Estimates, from a fitted model

For each compound: ML-estimated band-gap energy [electronvolts]; ML-estimated hardness [HV]; ML-estimated heat of formation [eV per atom]
EuV2BrO9 (space group Pbcm) 2.4 453 -2.07
Cs2AgLa0.13Sb0.87Br6 2.2 85 -1.30
Co$_{0.19}$Zn$_{0.81}$O 3.3 509 -1.71
SrLi$_{2}$SnSe$_{4}$ 2.2 184 -1.28
Al3Bi5S12 1.5 168 -0.70
Sr$_{4}$As$_{6}$CO$_{20}$ 5.1 411 -2.12
Ba$_{2}$Ti$_{4}$O$_{9}$F$_{2}$ 3.2 619 -3.47
SrCa$_{4}$Te$_{4.5}$Se$_{0.5}$ 3.3 184 -1.93
Sr$_{2}$NdNbO$_{6}$ 3.9 684 -3.34
CaZrO0.2S2.8 2.2 363 -2.13
Cs$_{2}$V$_{4}$O$_{11}$ 2.1 366 -2.41
Bi$_{2}$Te$_{2.9}$S$_{0.1}$ 0.19 103 -0.16
FeIrS$_{3}$ 0.49 473 -0.52
Na$_{3}$Sc$_{3}$Te$_{8}$Mn$_{2}$ 1.0 149 -1.15
Na0.1Li0.9Cs2PO4 6.3 245 -2.54
Ca$_{3}$Si$_{0.42}$Ge$_{0.58}$O 0.8 542 -1.69
Rb$_{2}$Sn$_{3}$Sb$_{2}$Se$_{10}$ 1.6 98 -0.57
Ga$_{2}$SiAg$_{2}$S$_{6}$ 3.1 343 -0.72
Ag$_{2.97}$Li$_{0.03}$MoO$_{3}$F$_{3}$ 3.1 175 -1.48
CsCd$_{4}$Ga$_{5}$Se$_{12}$ 2.3 229 -0.80
Li$_{2}$ZnSiS$_{4}$ (space group Pmn2$_{1}$) 4.0 290 -1.21
Ni$_{7}$O$_{24}$P$_{6}$Rb$_{4}$ 4.2 621 -2.16
Na$_{2}$Ta$_{4}$S$_{11}$ 1.1 238 -1.13
Be$_{0.94}$Co$_{0.06}$S 3.3 535 -1.17
Na$_{2}$CuN$_{4}$O$_{12}$ 3.0 123 -0.71
Se$_{3}$YYb 1.5 254 -2.05
BiBr$_{0.1}$Cl$_{0.9}$O 3.2 122 -1.34
Na0.94Li0.06ScS2 3.1 253 -1.99
Hg$_{0.97}$Cu$_{0.03}$O 2.1 181 -0.47
Cd12Ge17B7.68Tb0.32O58 (space group P-4) 4.4 741 -2.00
AuH$_{9}$N$_{3}$Cl$_{3}$ 3.0 73 -0.38
AlP0.95As0.05 2.4 726 -0.80